Estimates, from a fitted model

For each compound: ML-estimated thermal conductivity [W m⁻¹ K⁻¹]; ML-estimated mean atomic volume [Å³]; ML-estimated modulus of compression [GPa]; ML-estimated Debye characteristic temperature [K]
Zr₂Sc₂Ni₂B₄O₁₅ is 5.6 9.75 191 670
LiCa4Sb3O12 is 2.83 12.04 134 510
Sc₀.₅₃Yb₁.₄₇Si₂O₇ (C2/m, #12) is 3.94 12.26 157 520
CaCu2Sb2 is 23.7 21.4 66 230
GdCoO₃ is 5.6 10.54 177 460
La₀.₈Ce₀.₂B₆ is 67 10.33 172 720
ScGeTe₃ (R3̄, #148) is 1.60 30.0 32.5 190
CoMgBi (F4̄3m, #216) is 12.5 20.0 76 250
LaCoSe₂O is 1.67 19.11 71 240
Zr₀.₆₈Ti₀.₃₂CoSb is 12.2 18.05 133 390
La₂Pt₂O₇ is 5.3 13.21 175 390